| crystal | method | remark | work of separation (WoS) [J m-2] |
|---|---|---|---|
| Ni3Si(110) on a GaP(110) substrate | ML-r2SCAN+rVV10 | this method failed a lab check | 3.2 |
| Ac(110) on a Hf3Si2(110) substrate | ML-r2SCAN+rVV10 | this method failed a lab check | 2.5 |
| P63/mmc Na3As(0001) on F-43m ZnS(110) | ML-r2SCAN+rVV10 | this method failed a lab check | 0.5 |
| SiC(110) [F-43m] on a BaGeF6(01-12) substrate | ML-r2SCAN+rVV10 | this method failed a lab check | 0.9 |
| hexagonal La(0001) on an In2O3(100) substrate | ML-r2SCAN+rVV10 | this method failed a lab check | 3.8 |
| I41/amd Sn(100) on Fm-3m TbAs(100) | ML-r2SCAN+rVV10 | this method failed a lab check | 0.9 |
| Rb2S(111) on a hexagonal ZnS(10-10) [4H polytype] substrate, coincidence cell 3 | ML-r2SCAN+rVV10 | this method failed a lab check | 0.4 |
| TiSe(10-10) on a BaTe(100) substrate | ML-r2SCAN+rVV10 | this method failed a lab check | 0.4 |
| Bi2Al4O9(010) on a SrSnO3(010) substrate | ML-r2SCAN+rVV10 | this method failed a lab check | 1.0 |
| CaPdF6(01-12) on a TeO2(101) substrate | ML-r2SCAN+rVV10 | this method failed a lab check | 0.4 |
| δ-NbN(100) on a RbLuS2(10-14) substrate | ML-r2SCAN+rVV10 | this method failed a lab check | 0.8 |
| P-43m Cu3TaTe4(110) on I4/mmm Sm2O2Te(103) | ML-r2SCAN+rVV10 | this method failed a lab check | 0.7 |